Estimates for ideal, clean interfaces

Formula	Theory	Remark	Work of separation [J/m²]
Cd (0001)/Mo<sub>2</sub>N (100) interface	estimated r²SCAN+rVV10	this method has passed no lab check, and failed one on pairs that react	1.84
C15 LuIr<sub>2</sub> (110)/cubic C (100)	estimated r²SCAN+rVV10	this method failed a lab check: work of separation	3.96
Bi (0001)/BeAl<sub>2</sub>O<sub>4</sub> (100) interface	estimated r²SCAN+rVV10	this method failed a lab check: a work of adhesion's change between two substrates	0.56
K₂PtCl₆(100)/ZnSe(110) stack	estimated r²SCAN+rVV10	-	0.17
I4/mmm TaNi2(110) on Cmcm HfTe5(010)	estimated r²SCAN+rVV10	-	1.59
cubic PbS (111)/rhombohedral RbLaSe<sub>2</sub> (11-20)	estimated r²SCAN+rVV10	-	0.51
tetragonal Mo<sub>5</sub>Ge<sub>3</sub> (110)/monoclinic ScTaO<sub>4</sub> (010)	estimated r²SCAN+rVV10	this method failed a lab check: work of separation	1.18
I4/mcm Mo5Ge3(110) on P3221 SiO2(10-11)	estimated r²SCAN+rVV10	this method failed a lab check: work of separation	2.84
P63/mmc Ti2AlN(10-10) on Fm-3m TbTe(100)	estimated r²SCAN+rVV10	-	1.06
cubic CoSi<sub>2</sub> (110)/cubic RhSi (110)	estimated r²SCAN+rVV10	-	3.08
P4/mmm PdHg(101) on Pnnm OsP2(001)	estimated r²SCAN+rVV10	this method failed a lab check: work of separation	2.43
rhombohedral AgScO<sub>2</sub> (0001)/rhombohedral ScCl<sub>3</sub> (0001)	estimated r²SCAN+rVV10	-	0.48
cubic Fe (110)/tetragonal SnO<sub>2</sub> (110)	estimated r²SCAN+rVV10	this method failed a lab check: work of separation	2.21
rhombohedral Y<sub>2</sub>C (0001)/tetragonal CdGeAs<sub>2</sub> (100)	estimated r²SCAN+rVV10	this method failed a lab check: work of separation	2.4
D8m V<sub>5</sub>Si<sub>3</sub> (101)/tetragonal FePt (101)	estimated r²SCAN+rVV10	-	4.33
cubic ZrC (100)/cubic Mo<sub>3</sub>Ga (100)	estimated r²SCAN+rVV10	-	2.74
cubic LaPt<sub>2</sub> (100)/hexagonal Hf (0001)	estimated r²SCAN+rVV10	-	3.82
I41/amd Mo2N(001) on Pm-3m YPt3(111)	estimated r²SCAN+rVV10	-	3.21
trigonal Ni<sub>2</sub>In<sub>3</sub> (10-10)/L12 Ni<sub>3</sub>Si (110)	estimated r²SCAN+rVV10	-	3.34
orthorhombic NiGe (101)/hexagonal YB<sub>2</sub> (10-10)	estimated r²SCAN+rVV10	-	4.09
Nb (110)/MgF<sub>2</sub> (100) interface	estimated r²SCAN+rVV10	this method failed a lab check: a work of adhesion's change between two substrates	0.65
tetragonal CoSn<sub>2</sub> (100)/pyrochlore Bi<sub>2</sub>Ru<sub>2</sub>O<sub>7</sub> (111)	estimated r²SCAN+rVV10	-	1.33
L12 VIr<sub>3</sub> (111)/hexagonal Tb (0001)	estimated r²SCAN+rVV10	-	4.13
cubic Laves phase PrPt<sub>2</sub> (100)/cubic NbO (100)	estimated r²SCAN+rVV10	-	3.37